Approximate values from a learned model for materials that may not exist

At the ML-r²SCAN+rVV10 level, Zr2Sc12Sn3Se14 (space group R32, rhombohedral) shows a binding energy per atom relative to free atoms (SOC included) of 5.10 eV per atom. According to ML-r²SCAN+rVV10, AlTa4S4Se4 (space group R3m) has a binding energy per atom relative to free atoms (SOC included) of 5.56 eV per atom. According to ML-r2SCAN, Rh2TaSi (space group Cmcm, orthorhombic) has a binding energy per atom relative to free atoms (SOC included) of 6.46 eV per atom. According to ML-r2SCAN, Ta2NbGa2 (space group P4/mbm, tetragonal) has a binding energy per atom relative to free atoms (SOC included) of 5.79 eV per atom. According to ML-r2SCAN, SrZn2As2 (space group I4/mmm, tetragonal) has a binding energy per atom relative to free atoms (SOC included) of 2.86 eV per atom. At the ML-r2SCAN level, ScTaGa6 (space group Fm-3m, cubic) shows a binding energy per atom relative to free atoms (SOC included) of 3.82 eV per atom. According to ML-r2SCAN, Cd2HgH6 (space group Immm, orthorhombic) has a binding energy per atom relative to free atoms (SOC included) of 1.69 eV per atom. At the ML-r2SCAN level, Tb4GaS3 (space group Pm-3m, cubic) shows a binding energy per atom relative to free atoms (SOC included) of 5.37 eV per atom. At the ML-r2SCAN level, Nb5Ir4Zn (space group P4/mmm) shows a binding energy per atom relative to free atoms (SOC included) of 6.40 eV per atom. At the ML-r2SCAN level, PdTa4S8 (space group P6_3/mmc, hexagonal) shows a binding energy per atom relative to free atoms (SOC included) of 5.55 eV per atom. According to ML-r2SCAN, PPd2Sn (space group R-3m, rhombohedral) has a binding energy per atom relative to free atoms (SOC included) of 3.95 eV per atom. According to ML-r2SCAN, TaV5Si4 (space group P4/m) has a binding energy per atom relative to free atoms (SOC included) of 5.51 eV per atom. According to ML-r2SCAN, Sc5CoGa4 (space group P4/mmm, tetragonal) has a binding energy per atom relative to free atoms (SOC included) of 4.19 eV per atom. According to ML-r2SCAN, YPdRu4 (space group P-6m2, hexagonal) has a binding energy per atom relative to free atoms (SOC included) of 5.58 eV per atom. According to ML-r2SCAN, Ba3Sr3La2Ir2 (space group C2/m, monoclinic) has a binding energy per atom relative to free atoms (SOC included) of 3.45 eV per atom. At the ML-r²SCAN+rVV10 level, MoH2I2 (space group P2, monoclinic) shows a binding energy per atom relative to free atoms (SOC included) of 2.89 eV per atom. At the ML-r2SCAN level, Ta2Pd9Cu (space group P422, tetragonal) shows a binding energy per atom relative to free atoms (SOC included) of 5.06 eV per atom. According to ML-r²SCAN+rVV10, SrAgTeF (space group P4/nmm, tetragonal) has a binding energy per atom relative to free atoms (SOC included) of 4.21 eV per atom. At the ML-r2SCAN level, K2SrNb2O7 (space group I4/mmm) shows a binding energy per atom relative to free atoms (SOC included) of 5.91 eV per atom. At the ML-r²SCAN+rVV10 level, Y2TeS2 (space group Immm, orthorhombic) shows a binding energy per atom relative to free atoms (SOC included) of 5.53 eV per atom. According to ML-r²SCAN+rVV10, SrGe2Bi2 (space group I4/mmm) has a binding energy per atom relative to free atoms (SOC included) of 2.99 eV per atom. According to ML-r2SCAN, Zr2NiSb (space group P2_1/m, monoclinic) has a binding energy per atom relative to free atoms (SOC included) of 5.25 eV per atom. At the ML-r²SCAN+rVV10 level, Pu3RhTe (space group P2_1/m, monoclinic) shows a binding energy per atom relative to free atoms (SOC included) of 4.52 eV per atom. At the ML-r²SCAN+rVV10 level, La2AsS (space group R-3m, rhombohedral) shows a binding energy per atom relative to free atoms (SOC included) of 5.76 eV per atom.